Estimates for ideal, clean interfaces

TiB$_{2}$(0001)/tetragonal GeO$_{2}$(101) interface
functional: estimated r²SCAN+rVV10
remark: this method failed a lab check: work of separation
W$_{sep}$: 5.58 J/m2

cubic La(111)/Nb$_{5}$Se$_{4}$(110) interface
functional: estimated r²SCAN+rVV10
W$_{sep}$: 1.98 J/m2

Cu$_{6}$Sn$_{5}$(100)/Al$_{2}$TiO$_{5}$(010) interface
functional: estimated r²SCAN+rVV10
remark: this method failed a lab check: work of separation
W$_{sep}$: 0.62 J/m2

PtGe$_{2}$(010)/Ca(110) interface
functional: estimated r²SCAN+rVV10
W$_{sep}$: 2.63 J/m2

Pnma Ir3Si4(100) on Cmcm ZrSi2(001)
functional: estimated r²SCAN+rVV10
W$_{sep}$: 2.78 J/m2

cubic CuI(111)B/AlSb(111)B interface
functional: estimated r²SCAN+rVV10
W$_{sep}$: 0.51 J/m2

ScNi$_{2}$(111)/Li(110) interface
functional: estimated r²SCAN+rVV10
W$_{sep}$: 2.17 J/m2

I4/mcm CoSn2(100) on Fm-3m Co(111)
functional: estimated r²SCAN+rVV10
W$_{sep}$: 2.25 J/m2